- Fm-3m CdF2(111) on P63/mmc MoTe2(0001): ML-r²SCAN+rVV10 with HSE06 band edges valence offset (film less substrate) -4.08 eV
- ordered Cs₀.₅K₀.₅GaO₂(0001) surface (No. 164): ML-r²SCAN+rVV10 ionization energy 2.86 eV
- CaZn3Te4 (P-43m): ML-r²SCAN mean lattice thermal conductivity with one isotope of each element at 300 K by the Boltzmann equation in r2SCAN 2.64 W/(m K)
- NbPtAgO₆ (No. 163): ML-r²SCAN (remark: without LO-TO splitting) highest zone-center phonon 666 cm⁻¹
- Sb-As glass (48 at.% As, balance Sb): an ML model of a learned potential density 5.60 g/cm³
- Pd₂Zr(001) surface (No. 139): ML-r²SCAN work function 4.54 eV
- PtIr₄Nb₅(103) surface (No. 123): ML-r²SCAN work function 4.41 eV
- Sc2In3BiTeP (R-3m): ML-r²SCAN shear modulus 25.5 GPa